Learned estimates of DFT results for known or invented materials (not calculations)

1. MgSrAg2Te2F2 (P4mm), F vacancy: ML-DD-RSH-CAM (remark: further charges may be stable) (0/-) level relative to the valence band maximum 2.44 eV
2. Se$_3$Sn$_4$Te (Pm): ML-r²SCAN and r²SCAN+rVV10 ε$_s$ 37.3